Machine-learning estimates for materials that may not exist

We ran ML-HSE06 hybrid DFT on BaB2Se4 (space group Cc) and found that its birefringence is 0.16.
We ran ML-r2SCAN+U and HSE06 on Nb2Cr2Ga3O12 (niobium chromium gallium oxide) (space group P2/c) and found that its birefringence is 0.18.
We ran ML-r2SCAN and HSE06 on Hf8Si7Ag16GeO40 (space group R3) and found that its birefringence is 0.02.
We ran ML-HSE06 hybrid DFT on CdTiO3 (cadmium titanium oxide) (space group I4/mcm) and found that its birefringence is 0.01.